Surrogate-model predictions

ML-DFT-HSE06 run on monoclinic ordered Hf₀.₅Zr₀.₅O₂ (space group Pc, no. 7), V_{O}-Li_{Hf} complex, alloy in an ordered configuration (remark: shallow levels aren't counted) finished: (2+/+) CTL above the VBM = 0.81 eV
surrogate DFT-HSE06 run on alpha-quartz SiO₂, Zr_{Si}-Cd_{Si} complex (remark: shallow levels aren't counted) finished: (+/0) CTL above the VBM = 0.28 eV
surrogate DFT-HSE06 run on wurtzite ZnO, V_{O}-Zr_{Zn} complex (remark: shallow levels aren't counted) finished: (4+/2+) CTL above the VBM = 0.85 eV
ML-estimated DFT-HSE06 run on wurtzite BeO (space group P6₃mc, no. 186), V_{O}-Mo_{Be} complex (remark: shallow levels aren't counted) finished: (0/-) CTL above the VBM = 7.07 eV
surrogate DFT-HSE06 run on baddeleyite-type HfO₂, Nb_{Hf}-K_{Hf} complex (remark: shallow levels aren't counted) finished: (+/0) CTL above the VBM = 0.87 eV
surrogate DFT-HSE06 run on β-Ga₂O₃ (space group C2/m, no. 12), Fe_{Ga}-Ba_{Ga} complex (remark: shallow levels aren't counted) finished: (0/-) CTL above the VBM = 1.53 eV
ML-predicted DFT-HSE06 run on rutile (TiO₂), P_{O}-Li_{Ti} complex (remark: shallow levels aren't counted) finished: (4+/2+) CTL above the VBM = 1.57 eV
surrogate DFT-HSE06 run on monoclinic ZnGaInO₄ (space group P2/m, no. 10), Fᵢ-Fe_{Zn} complex, alloy in an ordered configuration (remark: shallow levels aren't counted) finished: (+/0) CTL above the VBM = 0.68 eV
ML-estimated DFT-HSE06 run on ZB GaAs, Feᵢ-In_{Ga} complex (remark: shallow levels aren't counted) finished: (+/0) CTL above the VBM = 0.76 eV
ML-DFT-HSE06 run on wurtzite GaN, Feᵢ-Sn_{Ga} complex (remark: shallow levels aren't counted) finished: (3+/2+) CTL above the VBM = 0.33 eV
ML-predicted DFT-HSE06 run on sinoite (Si₂N₂O), Zr_{Si}-As_{N} complex (remark: shallow levels aren't counted) finished: (-/2-) CTL above the VBM = 5.55 eV
estimated DFT-HSE06 run on hexagonal BN, Hᵢ-F_{N} complex (remark: shallow levels aren't counted) finished: (0/-) CTL above the VBM = 4.95 eV